Task: estimate the ML-r2SCAN meta-GGA result for ZnGa on amorphous SiO2 (remark: a learned potential made the glass).
Answer: unrelaxed work of separation 0.20 J/m²

Task: estimate the ML-r2SCAN+rVV10 result for I41/amd Sn(101) on Fm-3m SrTe(100) (remark: this method failed a lab check).
Answer: work of separation 0.50 J/m²